Surrogate-model predictions

| Crystal | Method | Remark | Result |
|---|---|---|---|
| La(001) in contact with W5Si3-type Mo$_5$Si$_3$(101) | surrogate r2SCAN+rVV10 | this method has passed no lab check, and failed one on pairs that react | separation work 3.29 J m-2 |
| Ce(001) in contact with rock salt-type TiN(110) | surrogate r2SCAN+rVV10 | this method has passed no lab check, and failed one on pairs that react | separation work 3.43 J m-2 |
| hexagonal TaB$_2$(10$\bar{1}$1) on tetragonal BaO$_2$(001) | surrogate r2SCAN+rVV10 | this method failed a lab check: work of separation | ideal work of separation (W$_{sep}$) 0.74 J m-2 |
| Pnnm Pd2B(010) on Pnma SrNbO3(100) | surrogate r2SCAN+rVV10 | - | ideal work of separation (W$_{sep}$) 2.21 J m-2 |
| P6/mmm YCu5(10-10) on Pm-3m TbHg(100) | surrogate r2SCAN+rVV10 | - | ideal work of separation (W$_{sep}$) 2.69 J m-2 |
| Fm-3m HfO2(110) on Cmc21 Zn2PN3(100) | surrogate r2SCAN+rVV10 | - | ideal work of separation (W$_{sep}$) 1.67 J m-2 |
| Im-3m Na(100) on I41/amd ThCl4(001) | surrogate r2SCAN+rVV10 | this method failed a lab check: work of separation | ideal work of separation (W$_{sep}$) 0.54 J m-2 |
| C2/m NbTe2(20-1) on Fm-3m Cu(100) | surrogate r2SCAN+rVV10 | - | ideal work of separation (W$_{sep}$) 1.34 J m-2 |
| hexagonal NbB$_2$(11$\bar{2}$0) on tetragonal Ti$_4$O$_5$(100) | surrogate r2SCAN+rVV10 | - | ideal work of separation (W$_{sep}$) 3.27 J m-2 |
| anti-ThCr2Si2-type Gd$_2$BiO$_2$(001) on orthorhombic Sb$_2$S$_3$(100) | surrogate r2SCAN+rVV10 | this method failed a lab check: work of separation | ideal work of separation (W$_{sep}$) 2.47 J m-2 |
| 3C-Ag(110) on rhombohedral TlBiTe$_2$(0001) | surrogate r2SCAN+rVV10 | this method failed a lab check: work of separation | ideal work of separation (W$_{sep}$) 0.78 J m-2 |
| I41/a CaWO4(001) on R-3c LaAlO3(10-14) | surrogate r2SCAN+rVV10 | - | ideal work of separation (W$_{sep}$) 1.21 J m-2 |